{"compound": "Ca2Fe4SiP3", "space_group": "P-62m", "method": "ML-r²SCAN", "largest atomic moment [μB]": 2.53}
{"compound": "Mn6IrPt2", "space_group": "I4/mmm", "method": "ML-r²SCAN", "largest atomic moment [μB]": 3.9}
{"compound": "SnZnCr4S8", "space_group": "F-43m", "method": "ML-r²SCAN", "largest atomic moment [μB]": 2.91}
{"compound": "Ce4Al3InGe3Pt9", "space_group": "Pc", "method": "ML-r²SCAN", "largest atomic moment [μB]": 0.96}
{"compound": "MnP-type CoAs", "method": "ML-r²SCAN", "largest atomic moment [μB]": 0.40}
{"compound": "Ru7O8", "space_group": "Cmmm", "method": "ML-HSE", "largest atomic moment [μB]": 0.92}
{"compound": "GaTiMn2", "space_group": "Pmc2_1", "method": "ML-r²SCAN", "largest atomic moment [μB]": 3.48}
{"compound": "Ti8Mn2CuN8", "space_group": "Cmme", "method": "ML-r²SCAN", "largest atomic moment [μB]": 2.93}
{"compound": "BCo2Ge3", "space_group": "Cmmm", "method": "ML-r²SCAN", "largest atomic moment [μB]": 0.58}
{"compound": "Nb3MnRh4", "space_group": "Pmma", "method": "ML-r²SCAN", "largest atomic moment [μB]": 3.73}
{"compound": "Mn2Co2Zn3", "space_group": "I4/mmm", "method": "ML-r²SCAN", "largest atomic moment [μB]": 3.57}
{"compound": "B7ZnIr16Te48", "space_group": "Cm", "method": "ML-r²SCAN", "largest atomic moment [μB]": 0.160}
{"compound": "CeCoCa5", "space_group": "P4/mmm", "method": "ML-r²SCAN", "largest atomic moment [μB]": 1.49}
{"compound": "AgMg2CrFe2S4(BS3)2", "space_group": "Pbam", "method": "ML-r2SCAN+U", "largest atomic moment [μB]": 3.61}
{"compound": "VAl12", "space_group": "P63/m", "method": "ML-r²SCAN", "largest atomic moment [μB]": 1.21}
{"compound": "Mn2SnS6", "space_group": "P-31m", "method": "ML-r2SCAN+rVV10", "largest atomic moment [μB]": 3.01}
{"compound": "Ru2AlO6", "space_group": "Cmmm", "method": "ML-r²SCAN", "largest atomic moment [μB]": 1.00}
{"compound": "La2RuScO6", "space_group": "R3", "method": "ML-r2SCAN+U", "largest atomic moment [μB]": 0.68}
{"compound": "Ag2Fe3F15", "space_group": "C2/c", "method": "ML-r²SCAN", "largest atomic moment [μB]": 3.79}
{"compound": "CuTiO2", "space_group": "Pm", "method": "ML-r2SCAN+U+rVV10", "largest atomic moment [μB]": 0.50}
{"compound": "Na3FeN2", "space_group": "R3", "method": "ML-r²SCAN", "largest atomic moment [μB]": 2.98}
{"compound": "CuSrSeO5", "space_group": "Pnma", "method": "ML-r2SCAN+U", "largest atomic moment [μB]": 0.71}
{"compound": "BaLi2MnBeF10", "space_group": "P2", "method": "ML-r2SCAN+rVV10", "largest atomic moment [μB]": 2.48}
{"compound": "Hf11Nb11Cr2C12", "space_group": "P-43m", "method": "ML-r²SCAN", "largest atomic moment [μB]": 2.38}